{"compound": "RbCeCdSiSe5", "space_group": "P3m1", "system": "at 300 K", "method": "ML-r2SCAN+rVV10", "phonon frequency at which cumulative κ_lat reaches 50% of the total [cm^-1]": 29}
{"compound": "Ba4 O24 Os4 Ti3 Zr1", "space_group": "P1", "method": "ML-r2SCAN+U", "mass per unit volume [g/cm³]": 6.4}